ML estimates for materials that may not exist (not simulated directly)

With ML-r²SCAN and PBEsol, we obtain for orthorhombic CsGd₂CuS₄ in Cmcm a static dielectric constant ε_0 of 15.0. With ML-r²SCAN, we obtain for cubic LiAl₅S₈ in F4̄3m a static dielectric constant ε_0 of 10.4. Calculations on AgBiP2Se6 in P-31c with ML-r²SCAN and r²SCAN+rVV10 yield a static dielectric constant ε_0 of 19.4. Calculations on monoclinic C₅H₆BrNO₄S in P2₁/c with ML-r²SCAN yield a static dielectric constant ε_0 of 4.32. With ML-r²SCAN+U, with HSE06's ε∞, we obtain for rhombohedral Na₉Li₃Cu₆(PO₄)₈ in R3 a static dielectric constant ε_0 of 8.2. With ML-r²SCAN+U and HSE06, we obtain for monoclinic FeGdO(PO₄) in P2₁/c a static dielectric constant ε_0 of 11.1. With ML-r²SCAN+U and HSE06, we obtain for monoclinic Li₂Fe(SO₄)₂ in P2₁/c a static dielectric constant ε_0 of 5.84. With ML-r²SCAN, we obtain for orthorhombic MgCl₂·H₂O in Pnma a static dielectric constant ε_0 of 5.86. Calculations on rhombohedral AcGaO₃ in R3̄c with ML-r²SCANh yield a static dielectric constant ε_0 of 28.1. Calculations on LiCaCuS2 in P3m1 with ML-r²SCAN and HSE06 yield a static dielectric constant ε_0 of 11.1. Calculations on orthorhombic VCuSiOF₁₀ in Cmmm with ML-r²SCAN yield a static dielectric constant ε_0 of 6.7. With ML-r²SCAN+U and HSE06, we obtain for monoclinic Ni₂Ga₂O₅ in P2₁/m a static dielectric constant ε_0 of 9.6. With ML-r²SCAN+U and HSE06, we obtain for KMgCrF6 in P-31c a static dielectric constant ε_0 of 4.88. Calculations on monoclinic Rb₃SrLa₃Pd₃O₁₁ in Cc with ML-r²SCAN yield a static dielectric constant ε_0 of 16.8. With ML-r²SCAN, we obtain for Sr2Ge5N8 in Cc a static dielectric constant ε_0 of 13.5. With ML-r²SCAN+rVV10, we obtain for rhombohedral BeZnCdRh₂S₆ in R3m a static dielectric constant ε_0 of 11.5.